Surrogate-model predictions

ML-predicted r²SCAN+rVV10 gives a F-43m NbRuSb(100)/F-43m ZnTe(110) stack a work per unit area to separate the interface into two free surfaces of 1 J/m^2.
ML-predicted r²SCAN+rVV10 predicts that a Cmcm CaAg(010)/P6422 TaSi2(10-10) stack has a work per unit area to separate the interface into two free surfaces of 2.1 J/m^2.
ML-predicted r²SCAN+rVV10 gives Fm-3m ZrB12(110) on Pm-3m Cu3Au(110) a work per unit area to separate the interface into two free surfaces of 3.6 J/m^2.
ML-predicted r²SCAN+rVV10 predicts that an I4/mmm In(001)/Fm-3m NdTe(100) stack has a work per unit area to separate the interface into two free surfaces of 1 J/m^2.
ML-predicted r²SCAN+rVV10 gives an Imma BaAg2(112)/P4/mmm MnIr(112) stack a work per unit area to separate the interface into two free surfaces of 2.3 J/m^2.
ML-predicted r²SCAN+rVV10 predicts that a Pmn21 Cu2HgSiSe4(110)/R-3 CrBr3(0001) stack has a work per unit area to separate the interface into two free surfaces of 0.2 J/m^2.
ML-predicted r²SCAN+rVV10 gives a Pmn21 WTe2(001)/Pm-3m Na3OCl(110) stack (remark: this method failed a lab check: work of separation) a work per unit area to separate the interface into two free surfaces of 0.4 J/m^2.
ML-predicted r²SCAN+rVV10 predicts that a P4/mmm Sr2Nb5O9(001)/I-42d CdSiAs2(110) stack (remark: this method failed a lab check: work of separation) has a work per unit area to separate the interface into two free surfaces of 1.1 J/m^2.
ML-predicted r²SCAN+rVV10 gives a Fm-3m VH2(110)/Fm-3m Rb2O(111) stack (remark: this method failed a lab check: work of separation) a work per unit area to separate the interface into two free surfaces of 0.5 J/m^2.
ML-predicted r²SCAN+rVV10 predicts that a R-3m KNdS2(0001)/P42/mnm GeO2(100) stack has a work per unit area to separate the interface into two free surfaces of 0.3 J/m^2.
ML-predicted r²SCAN+rVV10 gives R-3m B13C2(01-12) on P42/n Zr3Si(110) a work per unit area to separate the interface into two free surfaces of 5 J/m^2.
ML-predicted r²SCAN+rVV10 predicts that P4/mmm NbIr(100) on P63/mmc Zn(10-10) has a work per unit area to separate the interface into two free surfaces of 3.7 J/m^2.